| Formula | Symmetry | System | Method | Result |
|---|---|---|---|---|
| Ge(SO₃)₂ | No. 205 | - | ML-DFT-r2SCAN | Debye temperature Θ_D based on the mean phonon frequency ⟨ω⟩ 920 K |
| Cs₂KSmCl₆ | No. 225 | - | ML-DFT-HSE06 | α_el 27 Å³ per formula unit |
| Fd-3m MgCu₂ (100) on a Fm-3m Co (100) substrate | - | - | ML-r2SCAN+rVV10 | smallest cross-interface atomic separation 2.4 Å |
| La₂Hf₆Sn₂Pd₁₃Pt₆ | No. 129 | - | ML-DFT-r2SCAN | elastic stiffness constant C33 219 GPa |
| Mg₄Sb₄S₇O₇ | No. 2 | - | ML-DFT-r2SCAN | energy of cohesion 4.1 eV atom⁻¹ |
| ordered Mg₀.₅Hg₀.₅GeP₂ | No. 82 | - | ML-DFT-r2SCAN | Fröhlich α (holes) 0.26 |
| GaSn₂₀Pd₃ | No. 10 | - | ML-DFT-r2SCAN | visible transmittance T_vis at a film thickness of 10 nm 15 % |
| Y₂SnPt₆ | No. 12 | - | ML-DFT-r2SCAN | reflectivity for light of wavelength 550 nm 55 % |
| YPd₄HgCd | No. 65 | - | ML-DFT-r2SCAN | lowest plasmon energy 9 eV |
| BaLu₂O₄ | No. 227 | at 300 K | ML-DFT-r2SCAN | cutoff frequency for 90% of the phonon heat transport 125 1/cm |
| MnCo₃GeSb₃Mo₈ | No. 156 | - | ML-DFT-r2SCAN | heat of formation with spin-orbit effects included 0.0 eV atom⁻¹ |
| YSiO4 | C2/c | (010) surface, from the bulk band edges | ML-DFT-HSE06 | electron affinity 4.1 eV |